Surrogate-model predictions

With estimated r²SCAN+rVV10, we obtain for RbN$_{3}$(001) on top of ZnF$_{2}$(100) an interfacial work of separation of 0.5 J/m². Calculations on Pa(110) on top of Bi$_{2}$TeO$_{5}$(100) with estimated r²SCAN+rVV10 (remark: this method failed a lab check: work of separation) yield an interfacial work of separation of 4.81 J/m². Calculations on NbO(100) on top of SrS(100) with estimated r²SCAN+rVV10 (remark: this method failed a lab check: work of separation) yield an interfacial work of separation of 1.77 J/m². With estimated r²SCAN+rVV10, we obtain for Pt(001) on TiO2(110) (rutile structure) (remark: this method failed a lab check: a work of adhesion's change between two substrates) an interfacial work of separation of 1.12 J/m². With estimated r²SCAN+rVV10, we obtain for ScRh$_{3}$(100) on top of Co$_{2}$B(101) an interfacial work of separation of 4.47 J/m². Calculations on Fm-3m Co2FeAl(110) on F-43m InP(100) with estimated r²SCAN+rVV10 (remark: this method failed a lab check: work of separation) yield an interfacial work of separation of 2.64 J/m². With estimated r²SCAN+rVV10, we obtain for NbP(101) on top of Ti$_{3}$Ge(101) an interfacial work of separation of 3.89 J/m². With estimated r²SCAN+rVV10, we obtain for TaSb$_{2}$(10$\bar{1}$) on top of VN(100) an interfacial work of separation of 1.1 J/m². Calculations on Pd$_{3}$Te$_{2}$(010) on top of MnIr(112) with estimated r²SCAN+rVV10 yield an interfacial work of separation of 3 J/m². Calculations on Cd(0001) on top of YAlO$_{3}$(110) with estimated r²SCAN+rVV10 (remark: this method failed a lab check: work of separation) yield an interfacial work of separation of 0.68 J/m². With estimated r²SCAN+rVV10, we obtain for TmMg(100) on top of Ta(110) an interfacial work of separation of 3.03 J/m². Calculations on P42/mnm MgF2(100) on P-3m1 Li2CeN2(0001) with estimated r²SCAN+rVV10 yield an interfacial work of separation of 0.49 J/m². With estimated r²SCAN+rVV10, we obtain for MgAu(110) on top of TlSbTe$_{2}$(11$\bar{2}$0) (remark: this method failed a lab check: work of separation) an interfacial work of separation of 0.82 J/m². Calculations on P63/m Ti3Se4(10-10) on Fd-3m ZnAl2S4(110) with estimated r²SCAN+rVV10 (remark: this method failed a lab check: work of separation) yield an interfacial work of separation of 1.13 J/m². Calculations on Ru(0001) on top of ZnO(10$\bar{1}$0) with estimated r²SCAN+rVV10 (remark: this method failed a lab check: work of separation) yield an interfacial work of separation of 1.92 J/m². With estimated r²SCAN+rVV10, we obtain for TiGe$_{2}$(111) on top of PrMg(100) an interfacial work of separation of 2.5 J/m².